ML estimates for materials that may not exist (not first-principles results)

When rhombohedral GdBe₃As₃ (gadolinium beryllium arsenide) (R-3, No. 148) is calculated with ML-r2SCANh, the static dielectric constant is 19.7.
We ran ML-r2SCANh on tetragonal Tm₂CdO₂Cl₄ (P-4m2, No. 115) and found that its static dielectric constant is 9.6.
When CsCrCl3 (C2/c) is calculated with ML-r2SCAN+U, with HSE06's ε∞, the static dielectric constant is 6.52.
When tetragonal SmGa₃O₆ (samarium gallium oxide) (P4/mmm, No. 123) is calculated with ML-r2SCAN+U, the static dielectric constant is 17.7.
We ran ML-r2SCAN+U and HSE06 on monoclinic Sr₂FeWO₆ (strontium iron tungsten oxide) (C2/m, No. 12) and found that its static dielectric constant is 23.7.
We ran ML-r2SCAN on Lu3BeCuSbO8 (P-1) and found that its static dielectric constant is 15.5.
We ran ML-r2SCAN on hexagonal Ga₂P₃O₉F₃ (P6₃/m, No. 176) and found that its static dielectric constant is 5.19.
We ran ML-r2SCAN and r2SCAN+rVV10 on trigonal Ba₂CaTe₃ (barium calcium telluride) (P-3m1, No. 164) and found that its static dielectric constant is 11.5.
When triclinic Cs₂As₂O₅ (P1, No. 1) is calculated with ML-r2SCAN, the static dielectric constant is 6.8.
When monoclinic SrSn₃Nb₈O₂₄ (strontium tin niobium oxide) (C2, No. 5) is calculated with ML-r2SCAN, the static dielectric constant is 78.
When triclinic V₂Ge₂O₇ (P-1, No. 2) is calculated with ML-r2SCAN+U, with HSE06's ε∞, the static dielectric constant is 11.6.
When triclinic MgZn₂Mn₃O₈ (magnesium zinc manganese oxide) (P1, No. 1) is calculated with ML-r2SCAN+U and HSE06, the static dielectric constant is 11.3.
We ran ML-r2SCANh on Ba2SrW3N6O3 (Pnma) and found that its static dielectric constant is 22.3.
When monoclinic Cu₂Al₂O₃Se (C2, No. 5) is calculated with ML-r2SCAN and r2SCAN+rVV10, the static dielectric constant is 8.9.
When C8H8Br2O6 (P21/c) is calculated with ML-r2SCAN and r2SCAN+rVV10, the static dielectric constant is 4.67.
We ran ML-r2SCAN and HSE06 on ZnP2S6 (C2/c) and found that its static dielectric constant is 8.1.
When CaGa2O4 (P212121) is calculated with ML-r2SCAN, the static dielectric constant is 11.1.
When tetragonal Na₂CrBO₄ (I-4, No. 82) is calculated with ML-r2SCAN, the static dielectric constant is 8.0.
We ran ML-r2SCAN and r2SCAN+rVV10 on monoclinic Na₂Sn₂Se₃ (sodium tin selenide) (P2₁/c, No. 14) and found that its static dielectric constant is 16.4.
We ran ML-r2SCAN and r2SCAN+rVV10 on tetragonal Al₂BiP (aluminum bismuth phosphide) (I-42d, No. 122) and found that its static dielectric constant is 12.6.
When orthorhombic CsSmSnSe₃ (cesium samarium tin selenide) (Cmcm, No. 63) is calculated with ML-r2SCAN+rVV10 and HSE06, the static dielectric constant is 15.3.
We ran ML-r2SCAN+U and HSE06 on monoclinic CV₃O₉ (Cc, No. 9) and found that its static dielectric constant is 9.1.
We ran ML-r2SCAN and r2SCAN+rVV10 on CsScS2 (R-3m) and found that its static dielectric constant is 13.4.
When triclinic AgFeSn₂O₆ (silver iron tin oxide) (P1, No. 1) is calculated with ML-r2SCAN+U and HSE06, the static dielectric constant is 13.8.
We ran ML-r2SCAN on monoclinic BaTiSi₃O₉ (P2₁, No. 4) and found that its static dielectric constant is 10.4.
We ran ML-r2SCAN and r2SCAN+rVV10 on MgCdO2 (Pmc21) and found that its static dielectric constant is 7.6.
We ran ML-r2SCAN on tetragonal CsBrF₄ (I4/mcm, No. 140) and found that its static dielectric constant is 5.90.
We ran ML-r2SCAN and r2SCAN+rVV10 on SrP (P-62m) and found that its static dielectric constant is 11.2.
When tetragonal Na₂Te (sodium telluride) (P4₂/mnm, No. 136) is calculated with ML-r2SCAN, the static dielectric constant is 6.9.
When BaCuAs (I41md) is calculated with ML-HSEsol, the static dielectric constant is 18.7.
When Sb2OF8 (P2/c) is calculated with ML-r2SCAN and r2SCAN+rVV10, the static dielectric constant is 5.12.
We ran ML-r2SCAN and HSE06 on triclinic Y₂Cu(CrO₄)₂(TeO₃)₂ (P-1, No. 2) and found that its static dielectric constant is 11.4.